A fitted model's guesses for real and hypothetical materials:

Compound & Symmetry & Case & Theory & Remark & Result \\
\hline
Cr$_{2}$Cu$_{7}$Pd$_{28}$Rh$_{6}$ & R-3, rhombohedral & - & ML-r2SCAN & - & shear modulus 64 GPa \\
Lu$_{2}$Au$_{2}$Sn & P4/mbm, tetragonal & - & ML-r2SCAN & - & predicted band gap 0.00 eV \\
Te-Sb-Se-As glass (32 at.% Sb, 19 at.% Se and 14 at.% As, balance Te) & - & - & ML-r2SCAN+rVV10 & a learned potential made the glass & Young's modulus 20.7 GPa \\
Y solute in Cu at 850 K & - & - & ML-r2SCAN & - & free energy of segregation to grain boundaries -1.40 eV \\
Ba$_{7}$Sr$_{2}$Fe$_{14}$As$_{7}$P$_{10}$ & P-3, trigonal & - & ML-r2SCAN & without LO-TO splitting & highest zone-center phonon frequency 359 cm⁻¹ \\
Cd$_{x}$Mg$_{1-x}$Se (x = 0.1875)/Cd$_{0.375}$Mg$_{0.625}$S$_{0.125}$Se$_{0.875}$ heterojunction (substrate: InAs$_{0.375}$P$_{0.625}$(001)) & - & - & ML-HSE06+SOC & this method failed a lab check & electron barrier from the first layer into the second -0.26 eV \\
ordered Ba$_{0.5}$Sr$_{0.5}$SnAu & P6$_{3}$mc, hexagonal & Au and Sn on each other's sites, charge: 0 & ML-r2SCAN & - & energy to exchange two nearby atoms 0.54 eV \\
C$_{12}$H$_{8}$P$_{4}$O$_{14}$Pr$_{2}$ & C2/c, monoclinic & - & ML-r2SCAN+rVV10 & - & mean electron effective mass 5.0 electron masses \\